# Approximate values from a learned model for materials that may not exist (not calculations)

[ML-r2SCAN] double perovskite Sr₂ScNbO₆ [P2₁/c, no. 14]: conduction-band effective mass = 0.8 m_e
[ML-r2SCAN+rVV10] Na₃BiSe₃ [C2/c, no. 15]: conduction-band effective mass = 0.6 m_e
[ML-HSE06 with spin-orbit coupling where it matters, over all directions] Sr₂ZnAs₂ [P2₁/c, no. 14]: conduction-band effective mass = 0.4 m_e
[ML-r2SCAN+rVV10] As₄Sb₂S₉ [C2/c, no. 15]: conduction-band effective mass = 0.8 m_e
[ML-r2SCAN+rVV10] RbBaNbSe₄ [P2₁/m, no. 11]: conduction-band effective mass = 1.5 m_e
[ML-r2SCAN, over all directions] HfSiSe4 [Cmc21]: conduction-band effective mass = 0.6 m_e
[ML-r2SCAN+rVV10] Sc₂WN₄ [P3₁12, no. 151]: conduction-band effective mass = 1.0 m_e
[ML-r2SCAN+U] CsBa2PuO5 [Immm]: conduction-band effective mass = 18 m_e
[ML-r2SCAN] SrV2O6 [C2/m]: conduction-band effective mass = 5 m_e
[ML-r2SCAN+rVV10] K₄CeMg₄Te₄Se₄ [P1̄, no. 2]: conduction-band effective mass = 41 m_e
[ML-r2SCAN] BaSr₂MoN₄ [Cm, no. 8]: conduction-band effective mass = 1.1 m_e
[ML-r2SCAN] CaLaY₂InS₈ [Imma, no. 74]: conduction-band effective mass = 0.5 m_e
[ML-HSE06 with spin-orbit coupling where it matters, over all directions] ZnInPS [R3m, no. 160]: conduction-band effective mass = 0.16 m_e
[ML-r2SCAN] Dy₂GeO₅ [C2/c, no. 15]: conduction-band effective mass = 0.5 m_e
[ML-r2SCAN] SrPtO₃ [P6₃22, no. 182]: conduction-band effective mass = 3 m_e
[ML-r2SCAN] CoWO₃(SeO₄) [P4/mmm, no. 123]: conduction-band effective mass = 1.8 m_e